ML estimates for materials that may not exist (not simulated directly).

[ML-r2SCAN] SnB4O7 (Pmn21): polaron-renormalized electron effective mass = 1.25 m₀